AlSi6P [C2/c], Ge-on-Si substitution by ML-r2SCAN with HSE06 band edges (remark: further charges may be stable) -> trap level E_t − E_v (+/0) 0.01 eV
Y7As3Se6 [C2/m], antisite Y on the Se sublattice by ML-r2SCAN with HSE06 band edges (remark: further charges may be stable) -> trap level E_t − E_v (+/0) 0.90 eV
Sr4Ba3O7 [Immm], Pm-on-Ba substitution by ML-DFT-HSE06 (remark: further charges may be stable; 4f levels left out) -> trap level E_t − E_v (+/0) 3.91 eV
ordered ZnSiAs0.5P1.5 [C2], Mn-on-Zn substitution by ML-r2SCAN with HSE06 band edges (remark: further charges may be stable) -> trap level E_t − E_v (+/0) 0.08 eV
VCu2RbS4 [Ama2], Ni-on-Cu substitution by ML-r2SCAN with HSE06 band edges (remark: further charges may be stable) -> trap level E_t − E_v (+/0) 0.43 eV
SiS2 [I-42d], N on S's site by ML-DFT-HSE06 (remark: further charges may be stable) -> trap level E_t − E_v (+/0) 0.30 eV
In6TeO12 [R-3], F on Te's site by ML-DD-RSH-CAM (remark: further charges may be stable) -> trap level E_t − E_v (+/0) 2.07 eV
RbCu2VSeS3 [Ama2], Se vacancy by ML-DD-RSH-CAM (remark: further charges may be stable) -> trap level E_t − E_v (+/0) 1.45 eV
CoCdKCl5 [C2/c], Se-on-Cl substitution by ML-DFT-HSE06 (remark: further charges may be stable) -> trap level E_t − E_v (+/0) 1.53 eV
C [Fd-3m], interstitial H by ML-r2SCAN with HSE06 band edges (remark: further charges may be stable) -> trap level E_t − E_v (+/0) 1.48 eV
MgSn2O5 [Cmcm], Cl on O's site by ML-r2SCAN with HSE06 band edges (remark: further charges may be stable) -> trap level E_t − E_v (+/0) 3.55 eV
Ca4Ba3O7 [Immm], Ba self-interstitial by ML-r2SCAN with HSE06 band edges (remark: further charges may be stable) -> trap level E_t − E_v (+/0) 3.82 eV
Zr3SiO8 [I-42m], O self-interstitial by ML-r2SCAN with HSE06 band edges (remark: further charges may be stable) -> trap level E_t − E_v (+/0) 1.16 eV
CdSe [F-43m], H interstitial defect by ML-DFT-HSE06 (remark: further charges may be stable) -> trap level E_t − E_v (+/0) 1.50 eV
ordered ZnSn0.5Ge0.5As2 [I-42d], Al-on-Zn substitution by ML-DFT-HSE06 (remark: further charges may be stable) -> trap level E_t − E_v (+/0) 0.79 eV
MgAs2 [I4122], N-on-As substitution by ML-DD-RSH-CAM (remark: further charges may be stable) -> trap level E_t − E_v (+/0) 0.12 eV